Estimated by a model fitted to DFT

Formula & Theory & Remark & Interfacial work of separation [J/m2] \\
\hline
Pm-3m ScPt3(111) on I4/mmm MoSi2(101) & ML-r2SCAN+rVV10 & - & 3.89 \\
P63/mmc Co(0001) on C2/c BiVO4(11-1) & ML-r2SCAN+rVV10 & this method failed a lab check: work of separation & 1.15 \\
hexagonal CdBr$_2$(0001) [4H polytype]/cubic BaSe(100) stack & ML-r2SCAN+rVV10 & - & 0.26 \\
cubic Rb$_2$Se(110)/orthorhombic SrHfO$_3$(001) stack & ML-r2SCAN+rVV10 & - & 0.85 \\
Bi(0001) coating on CdF$_2$(110) & ML-r2SCAN+rVV10 & this method failed a lab check: a work of adhesion's change between two substrates & 0.48 \\
P63mc MoN(10-10) on Fm-3m Pt(110) & ML-r2SCAN+rVV10 & - & 3.87 \\
P21/c Co2Al9(101) on P63/mmc PdTe(0001) & ML-r2SCAN+rVV10 & - & 2.96 \\
I4/mcm Hf2Ge(101) on P63/mmc Tc(0001) & ML-r2SCAN+rVV10 & - & 3.98 \\
cubic Mo(110)/orthorhombic HfGe$_2$(010) stack & ML-r2SCAN+rVV10 & - & 4.03 \\
hexagonal TiSe(10$\bar{1}$0)/cubic RhSi(100) stack & ML-r2SCAN+rVV10 & - & 1.53 \\
cubic LuMg(100)/tetragonal Mo$_2$N(101) stack & ML-r2SCAN+rVV10 & - & 4.07 \\
tetragonal FePd(101)/cubic LiBr(100) stack & ML-r2SCAN+rVV10 & this method failed a lab check: work of separation & 0.5 \\